| Compound | Space group | Case | Theory | Remark | Result |
|---|---|---|---|---|---|
| RuSb on In2AsP(001) | - | - | ML-DFT (r2SCAN) | - | interface energy 0.63 J/m² |
| Cmc21 Ag5SbS4(010) on Pmc21 ScAlN2(010) [wurtzite (10-10)] | - | - | ML-r2SCAN+rVV10 with HSE06 band edges | - | valence offset (film less substrate) 0.97 eV |
| Chevrel phase Mo₆CaS₈ | - | (101̄1) face | ML-DFT (r2SCAN) | - | surface energy 0.54 J/m² |
| Co₄GaAgS₈ | F4̄3m | - | ML-DFT (r2SCAN) | - | predicted band gap 0.79 eV |
| GaCr₆MgC₂ | P3̄m1 | - | ML-DFT (r2SCAN) | - | predicted band gap 0.00 eV |
| Ba6N3HF2 | P-3m1 | - | ML-hybrid DFT (HSE06) | - | predicted band gap 1.86 eV |
| CaCd₄Se₅ | I4̄ | - | ML-DFT (r2SCAN) | - | bulk modulus 46.9 GPa |
| Pnma IrGe(011) on Pnma YScO3(001) | - | - | ML-r2SCAN+rVV10 with HSE06 band edges | this method failed a lab check | electron barrier 3.19 eV |
| amorphous W79B9Fe8Ti4 | - | - | ML-DFT (r2SCAN) | a learned potential made the glass | density 16.57 g/cm³ |
| CsSb₂ | C2/m | cesium vacancy | ML-hybrid DFT (HSE06) | further charges may be stable | transition level above valence band (0/-1) 0.08 eV |
| TaCuS₃ | P1̄ | - | ML-r2SCAN+rVV10 | without LO-TO splitting | highest zone-center phonon frequency 407 cm⁻¹ |
| La₄O₄S₃ | Amm2 | - | ML-DFT (r2SCAN) | - | static dielectric constant 17.7 |